Surrogate-model predictions

Task: estimate the ML-predicted r2SCAN+rVV10 result for the AuSn (10-10)/AlInN2 (010) [wurtzite (10-10)] interface (remark: this method failed a lab check: work of separation).
Answer: work of separation (WoS) 1.86 J m⁻²

Task: estimate the ML-predicted r2SCAN+rVV10 result for the Re (10-10)/Hf2Ge (112) interface.
Answer: work of separation (WoS) 4.63 J m⁻²

Q: What does ML-predicted r2SCAN+rVV10 give for I4/mmm SrGa4(101) on P-3m1 TiS2(0001) (remark: this method failed a lab check: work of separation)?
A: The work of separation (WoS) is 1.34 J m⁻².

Q: What does ML-predicted r2SCAN+rVV10 give for the LaRu2 (100)/Mo2N (001) interface?
A: The work of separation (WoS) is 3.13 J m⁻².

Q: What does ML-predicted r2SCAN+rVV10 give for I4/mcm Ta2B(101) on Pnnm Bi2O2S(021) (remark: this method failed a lab check: work of separation)?
A: The work of separation (WoS) is 3.03 J m⁻².

Q: What does ML-predicted r2SCAN+rVV10 give for the Ir (110)/Y2C (10-14) interface?
A: The work of separation (WoS) is 4.8 J m⁻².

Task: estimate the ML-predicted r2SCAN+rVV10 result for the Mo2B (001)/Sb2S3 (100) interface (remark: this method failed a lab check: work of separation).
Answer: work of separation (WoS) 2.94 J m⁻²

Task: estimate the ML-predicted r2SCAN+rVV10 result for the Fe3O4 (100)/Nb (110) interface.
Answer: work of separation (WoS) 2.98 J m⁻²